Source of all values: a machine-learned model estimating the named method's output, not calculations or measurements. Some random noise has been added.

For reference, the estimated r2SCAN+rVV10 relaxed work of separation (impurity left on the energetically preferred surface) for the interface between Fe(110) and Co-ended CoSi(111) (FeSi structure) containing 4.5 atoms of H per square nanometre (remark: this method has passed no lab check, and failed one on pairs that react) is about 3.3 J/m2.
Method: estimated r2SCAN; property: dopant segregation energy (best interface site relative to the semiconductor interior, negative if the interface is preferred); structure: the Al_i defect sitting between the Pd3P film and the SiGe(001) surface (remark: an idealized interface); value: about -3.0 eV.
Based on estimated r2SCAN+rVV10, the interfacial work of separation (both surfaces relaxed, impurity retained by the one that binds it more strongly) for the W(110)-on-niobium monoxide-type NbO(110) interface carrying 11.0 atoms/nm² of O (remark: this method has passed no lab check, and failed one on pairs that react) is estimated at about 2.20 J/m².
In estimated HSE06, the binding energy (separated minus paired, all defects neutral) associated with Cu at an interstitial site directly beside an interstitial Ru atom in HfO2 (P21/c) is about 0.12 eV.
The estimated r2SCAN interface segregation energy (referenced to the dopant inside the semiconductor, negative if the best interface site attracts it) for Sc at an interstitial site at the buried interface of LaC2 (relaxed from COD 4124622)-covered Si(001) (remark: an idealized interface) is -0.8 eV.
The estimated r2SCAN relaxed film-substrate work of separation for OsO2(101) (rutile structure) coated with Rh(111), with Cl at 0.73 monolayer coverage at the boundary (remark: not checked against measurements) is 1.3 J/m².
Turning to one vanadium atom in an interstitial position in the interfacial region of IrGa/Si(110) (remark: an idealized interface), the estimated r2SCAN segregation energy per atom (most stable interface position minus a position inside the semiconductor) amounts to -1.64 eV.
Result for an extra Cl atom between lattice sites immediately neighbouring the Zr-on-Zn substitution in zinc-blende ZnS (remark: all defects neutral), estimated HSE06 level, defect-defect binding energy: 4.72 eV.
Here the pair dissociation energy (energy needed to split the neutral pair into isolated neutral defects) for bulk 2H-WS2 containing an empty W lattice site and Re at a site normally held by W as nearest neighbours is given by estimated HSE06 as about 0.6 eV.
The table lists the estimated r2SCAN interfacial segregation energy (energy at the preferred interface site, taking the semiconductor interior as zero) for the Cd (hcp)/SiGe(110) interface with one O atom in an interstitial position (remark: an idealized interface) as -1.6 eV.
In the case of In at a site normally held by Si at the plane of contact between CuAl (relaxed from COD 9017528) and Si(110) (remark: an idealized interface), the best-site segregation energy from estimated r2SCAN is -1.4 eV.
If estimated r2SCAN+rVV10 is used for the Pt(001)/LiTaO3(10-10) (lithium niobate structure) junction incorporating Mg at a coverage of 0.94 ML (remark: this method failed a lab check: a work of adhesion's change between two substrates), the resulting work of separation (relaxed, with the impurity staying on whichever surface gives the lower energy) is about 1.62 J/m².
The estimated HSE06 data give the defect-pair binding energy for the 1NN complex of Au substituting for Sc with the Nb_Sc substitutional defect in bixbyite Sc2O3 (remark: all defects neutral) as 4.7 eV.
For Li on the Ge sublattice immediately neighbouring one Sc atom in place of a host Ge atom in SiGe, ordered as zinc blende (the real alloy is random), estimated HSE06 gives the neutral-pair binding energy (positive when the pair is more stable than its separate neutral parts) as 3.3 eV.
System: an interface holding H at a dose of 1.2e15 cm^-2 between Ta(110) and Ta2O5(100) (B-type pentoxide structure) (remark: not checked against measurements); functional: estimated r2SCAN; interfacial work of separation: 0.7 J/m2.
In the estimated HSE06 description of the vacancy-dopant cluster Mg2V in germanium with the N interstitial attached, the trapping energy (energy released when the neutral cluster binds one more neutral interstitial) is about 4.0 eV.
The short answer is that the estimated r2SCAN interface segregation energy (lowest-energy interface site minus semiconductor bulk site) for a single Al interstitial at the interface of YRh on Si(111) (remark: an idealized interface) is -2.64 eV.
